About these data: all values are estimated by a machine-learned model of the named method and are neither calculated nor measured. Some random noise has been added.

The ML-estimated r2SCAN functional places the relaxed work of adhesion for an overlayer of Cd(0001) on CaO(110) (rock salt structure) with an amount of Zr equivalent to 1/2 ML at the buried interface (remark: not checked against measurements) at about 2.2 J/m2.
The predicted pair binding energy for SiGe containing Zn at a site normally held by Si and one N atom in an interstitial position as nearest neighbours (remark: all defects neutral), using ML-estimated HSE06, is about 0.8 eV.
Result for W-ended WC(0001) (tungsten carbide structure) covered first with Mg at 11.4 atoms per nm² and then with Sn(100) (remark: not checked against measurements), ML-estimated r2SCAN level, work of separation after relaxation: 1.6 J/m².
Going by ML-estimated r2SCAN, the relaxed film-substrate work of separation for Au(111) on SrF2(111) (fluorite structure) with 10.9 atoms of H per square nanometre between them (remark: not checked against measurements) should be 0.19 J/m².
The ML-estimated HSE06 incremental binding energy (separate cluster and interstitial minus the combined complex, all neutral) for an extra Ti atom between lattice sites attached to a cluster of four In substituted next to a vacancy in germanium is 1.49 eV.
For Co(0001) on delafossite-type PtCoO2(01-12) with 4.3 atoms/nm² of S trapped beneath the film (remark: not checked against measurements), the impurity-modified work of separation at the ML-estimated r2SCAN level of theory is about 1.0 J/m².
According to ML-estimated r2SCAN, the relaxed work of separation for Ni(111) on rutile-type RuO2(100) with 7.2e14 atoms/cm² of F trapped beneath the film (remark: not checked against measurements) equals 1.9 J/m2.
At the ML-estimated r2SCAN level, the work of separation (relaxed separated slabs minus the joined interface, per unit area, with the impurity on its preferred side) for the Mo(110)/TaN-ended Ta2N(10-11) (ε-Fe2N structure) interface after the addition of 0.85 ML of C (remark: not checked against measurements) is about 2.98 J/m².
Here the pairwise binding energy for SiGe containing the C-on-Si substitution and Se occupying one Si site as nearest neighbours (remark: all defects neutral) is given by ML-estimated HSE06 as 0.5 eV.
For the work of separation for the interface between Cu(111) and B-ended aluminium diboride-type TaB2(0001) containing C at a coverage of 3/4 ML (remark: not checked against measurements), the ML-estimated r2SCAN value is 0.8 J/m².
ML-estimated r2SCAN puts the interfacial segregation energy for P occupying one Si site placed at the Hf3Ge2 (U3Si2 type)-on-Si(001) interface (remark: an idealized interface) at about -1.5 eV.
Going by ML-estimated r2SCAN, the minimum segregation energy (interface minus semiconductor interior, at the most favourable site) for the TaGe2/Ge(110) heterointerface hosting the Sn-on-Ge substitution (remark: an idealized interface) should be about -0.8 eV.
Note on the V_O defect and substitutional La on the Mg site side by side in MgO: defect-pair binding energy (all species neutral, positive for attraction) with ML-estimated HSE06 is about 0.6 eV.
Q: What is the ML-estimated HSE06 defect-pair binding energy (all species neutral, positive for attraction) for the nearest-neighbour configuration of the Li_Si substitutional defect and substitutional vanadium on the Si site in silicon? A: 3.07 eV.
In the ML-estimated HSE06 description of a dopant-vacancy complex of composition SiCV in germanium, the total binding energy (neutral cluster relative to all its separate neutral parts, positive if bound) is -0.3 eV.
For the interfacial segregation energy of an interface between amorphous Sc0.9Al0.1O1.5 and Si(001) containing an extra Zr atom between lattice sites (remark: an idealized interface; a learned potential made the glass), ML-estimated r2SCAN yields -3.7 eV.
When the 1NN complex of Ag occupying one Si site with As on the Ge sublattice in SiGe, ordered as zinc blende (the real alloy is random) is treated with ML-estimated HSE06, the binding energy (neutral pair relative to its separate neutral parts, positive if bound) is about 1.2 eV.
